Learned estimates of DFT results for known or invented materials.

When Co3V4 (R-3m) is calculated with ML-r2SCAN meta-GGA, the Debye temp. is 523 K.